Crystal	Symmetry	Case	Theory	Remark	Result
In0.1875Al0.125Ga0.6875As/In0.0625Ga0.9375As on Ge(110)	-	-	ML-HSE06+SOC	this method failed a lab check	conduction-band offset (In₀.₀₆₂₅Ga₀.₉₃₇₅As minus In₀.₁₈₇₅Al₀.₁₂₅Ga₀.₆₈₇₅As) -0.05 eV
low-cristobalite GaPO₄	-	-	ML-r²SCAN	-	static dielectric constant 4.87
Mo₃Re on an a-HfO₂ substrate	-	-	ML-r²SCAN	a learned potential made the glass	unrelaxed work of adhesion 2.79 J/m²
C in Al at 900 K	-	-	ML-r²SCAN	-	ΔG_seg (bulk → GB) -0.45 eV
Ag3GaSiO5	P-4	-	ML-r²SCAN	-	m_e* 0.41 m0
ω-Ti	-	single aluminum impurity atom	ML-r²SCAN	-	enthalpy of solution from the pure element -0.91 eV
tetragonal TiSb₂(101)/tetragonal ScVO₄(110) interface	-	-	ML-r2SCAN+rVV10 with HSE06 band edges	this method failed a lab check	barrier height Φ_Bn 0.35 eV
FeCr2Te4	C2	(130) surface	ML-r²SCAN	-	work function Φ 4.93 eV
tetragonal Na₂BaO₂	I4₁/amd, #141	(101) surface, from the bulk band edges	ML-HSE06	-	IP 3.34 eV
monoclinic AuAgMg₃	C2/m, #12	-	ML-r²SCAN	-	free-carrier plasma frequency 6.77 eV
orthorhombic GaInZnO₄	Cmcm, #63	interstitial H atom (Hᵢ), growth conditions giving the lowest defect formation energy	ML-r2SCAN with HSE06 band edges	further charges may be stable	defect formation enthalpy with the Fermi energy at midgap -0.26 eV
tetragonal BaMoO₄(001) on orthorhombic Sr₂Ta₂O₇(010)	-	-	ML-r2SCAN+rVV10	this method failed a lab check	W_sep 0.82 J/m²